CaBaTi2O6 (space group P42/nmc); ML-r2SCAN+U, with PBEsol+U's ε∞; static dielectric constant 179
Li2Ge2O5 (space group Ccc2); ML-r²SCAN; static dielectric constant 6.1